Machine-learning estimates, not calculations

Compound, Functional, Remark, Result
P63/mmc Zr(10-10) on a P-3m1 PtS2(0001) substrate, surrogate r2SCAN+rVV10, this method failed a lab check: work of separation, work of interfacial separation 2.98 J/m²
R-3m CdCl2(0001) on a R-3m SrCN2(11-20) substrate, surrogate r2SCAN+rVV10, -, work of interfacial separation 0.31 J/m²
Fm-3m LaSe(100) on P213 RuSi(100), surrogate r2SCAN+rVV10, this method failed a lab check: work of separation, work of interfacial separation 2.24 J/m²
P-6m2 ZrTe(10-10) on a P-3m1 CaMg2As2(0001) substrate, surrogate r2SCAN+rVV10, this method failed a lab check: work of separation, work of interfacial separation 0.53 J/m²
Fm-3m TiC(100) on a P21/c Ag2SiS3(001) substrate, surrogate r2SCAN+rVV10, this method failed a lab check: work of separation, work of interfacial separation 0.59 J/m²
Im-3m Fe(110) on a Pnma Cr3C2(100) substrate, surrogate r2SCAN+rVV10, -, work of interfacial separation 5.04 J/m²
P63/mmc Ru(0001) on a Pnma BaCu2Se2(001) substrate, surrogate r2SCAN+rVV10, this method failed a lab check: work of separation, work of interfacial separation 2.73 J/m²
Pnma Ni3B(001) on a Pm-3n Mo3Ge(100) substrate, surrogate r2SCAN+rVV10, -, work of interfacial separation 5.14 J/m²
P-3m1 PdTe2(0001) on Fm-3m Th(110), surrogate r2SCAN+rVV10, -, work of interfacial separation 2.54 J/m²
Cmcm Hf3AlN(001) on a P63/mmc Ti(10-11) substrate, surrogate r2SCAN+rVV10, -, work of interfacial separation 4 J/m²
P63/mmc Ta4AlC3(0001) on P63mc CdSe(0001)A, surrogate r2SCAN+rVV10, this method failed a lab check: work of separation, work of interfacial separation 2.71 J/m²
Fm-3m Al(100) on a Fd-3m Fe3O4(110) substrate, surrogate r2SCAN+rVV10, -, work of interfacial separation 2.02 J/m²
Pnma TiSi(001) on P-3m1 Ag2BaS2(0001), surrogate r2SCAN+rVV10, this method failed a lab check: work of separation, work of interfacial separation 1.59 J/m²
P-6m2 WC(10-11) on an I41md NbP(101) substrate, surrogate r2SCAN+rVV10, -, work of interfacial separation 3.75 J/m²
P4/mmm SrNb4O6(001) on R-3m KLaO2(10-14), surrogate r2SCAN+rVV10, this method failed a lab check: work of separation, work of interfacial separation 0.84 J/m²
Fm-3m Co2MnSi(110) on a Pm-3m MgPd(110) substrate, surrogate r2SCAN+rVV10, -, work of interfacial separation 3.12 J/m²
R-3m PtCoO2(01-12) on a Pm-3m NdHg(111) substrate, surrogate r2SCAN+rVV10, -, work of interfacial separation 2.92 J/m²
TiN(001)/ZrC(110) interface, surrogate r2SCAN+rVV10, "this method has passed no lab check, and failed one on pairs that react", work of separation (WoS) 2.58 J/m²
Im-3m Nb(100) on a Pm-3m SmRh(100) substrate, surrogate r2SCAN+rVV10, -, work of interfacial separation 4.6 J/m²
R-3 Mo3Te4(10-11) on a Fm-3m PbTe(100) substrate, surrogate r2SCAN+rVV10, this method failed a lab check: work of separation, work of interfacial separation 0.4 J/m²
Fm-3m AgBr(110) on a F-43m GaN(110) substrate, surrogate r2SCAN+rVV10, -, work of interfacial separation 0.97 J/m²
Cmcm ZrSi2(010) on Pm-3m FeNi3(110), surrogate r2SCAN+rVV10, -, work of interfacial separation 5.23 J/m²
P3121 AlPO4(10-10) on Pbcm PbO(100), surrogate r2SCAN+rVV10, -, work of interfacial separation 0.26 J/m²
Pt3Sn(111)/PtSi(210) interface, surrogate r2SCAN+rVV10, "this method has passed no lab check, and failed one on pairs that react", work of separation (WoS) 2.86 J/m²